Properties predicted by machine learning (not calculations).

With ML-r2SCAN+rVV10, we obtain for Au2NbTe (space group Cm) a ħω of the lowest plasmon of 14.7 eV.

With ML-r2SCAN+rVV10, we obtain for NbF₅ (niobium pentafluoride) (space group Pnma, orthorhombic) a ΔE to next CB of 0.01 eV.

With ML-r2SCAN, we obtain for Zr₄Sc₆In₆Ga₉Cu₅ (space group Pmm2, orthorhombic) an interband part of Im ε(ω) at a photon energy of 0.5 eV of 45.4.

Calculations on NdPaO4 (space group I41/amd) (at 300 K) with ML-r2SCAN yield a four-phonon scattering as a percentage of all scattering of heat-carrying phonons of 4.86.

Calculations on Rb3Li2UCl9 (space group P-3m1) with ML-r2SCAN+U shifted to the HSE06 gap yield a limiting efficiency of a 0.5-micrometre-thick solar cell based on the direct absorption spectrum of 0.5 %.

With ML-r2SCAN+rVV10, we obtain for non-crystalline Al–Zr–O–N (21.7 at.% Al, 20.1 at.% Zr, 29.1 at.% O and 29.1 at.% N) (remark: a learned potential made the glass) a mean bond length of 2.026 Å.

Calculations on Sr₂(CO₃)F₂ (space group P6₃/m, hexagonal) with ML-r2SCAN yield an upper limit of the phonon spectrum of 1533 1/cm.

Calculations on SrCaTeSe (space group P6₃mc, hexagonal) with ML-r2SCAN yield an E_b (electron polaron) of 41 meV.